Surrogate-model predictions

Formula; Theory; Remark; Ideal work of separation [J m⁻²]
ScSi(010) with a Cr2AlC(10-10) overlayer; surrogate r²SCAN+rVV10; -; 1.79
R-3m Bi(01-12) on P6/mmm YbSi2(11-21); surrogate r²SCAN+rVV10; -; 0.89
Fm-3m LaN(100) on Fm-3m SrS(100); surrogate r²SCAN+rVV10; -; 0.5
AlO2H(100) with a BiInO3(100) overlayer; surrogate r²SCAN+rVV10; -; 0.96
Nb3Pt(100) with a Th(100) overlayer; surrogate r²SCAN+rVV10; -; 3.35
LaScO3(100) with a BaSnO3(110) overlayer; surrogate r²SCAN+rVV10; -; 3.12
Ag2SO4(011) with a PtSb(10-10) overlayer; surrogate r²SCAN+rVV10; this method failed a lab check: work of separation; 0.97
NdRhO3(100) with a ZrGeTe4(010) overlayer; surrogate r²SCAN+rVV10; -; 0.65